Estimates for ideal, clean interfaces

Crystal; Theory; Remark; Work of separation [J/m²]
Fm-3m La(100) on P63/m Si3N4(10-10); ML-estimated r2SCAN+rVV10; this method failed a lab check: work of separation; 3.09
ScPd3 (110) [Pm-3m] with a PtAl (110) [P2_13] overlayer; ML-estimated r2SCAN+rVV10; -; 3.67
Zn2PN3 (100) [Cmc2_1] with a LiCoO2 (0001) [R-3m] overlayer; ML-estimated r2SCAN+rVV10; -; 1.31
Nb3Si2 (110) [P4/mbm] with a SrPd5 (11-21) [P6/mmm] overlayer; ML-estimated r2SCAN+rVV10; -; 4.04
film of Pt3Sn (111) on La-terminated La2SiO5 (010) (X1 oxyorthosilicate structure); ML-estimated r2SCAN+rVV10; this method failed a lab check: a work of adhesion's change between two substrates; 0.98
film of Re (0001) on MoSi2 (101) (molybdenum disilicide structure); ML-estimated r2SCAN+rVV10; this method has passed no lab check, and failed one on pairs that react; 4.57
Tm (10-10) [P6_3/mmc] with a Nb3Ge (100) [Pm-3n] overlayer; ML-estimated r2SCAN+rVV10; -; 3.18
TiAl (110) [P4/mmm] with an YPd3 (100) [Pm-3m] overlayer; ML-estimated r2SCAN+rVV10; -; 4.85
ZrSi (001) [Cmcm] with a Mo5Si3 (100) [I4/mcm] overlayer; ML-estimated r2SCAN+rVV10; -; 3.51
Pnma Cr3C(010) on Fd-3m Ge(111); ML-estimated r2SCAN+rVV10; this method failed a lab check: work of separation; 3.87
ZrMo2 (111) [Fd-3m] with a LaNi2 (111) [Fd-3m] overlayer; ML-estimated r2SCAN+rVV10; -; 4.16
InNbO4 (110) [P2/c] with a LaMg3 (110) [Fm-3m] overlayer; ML-estimated r2SCAN+rVV10; this method failed a lab check: work of separation; 2.69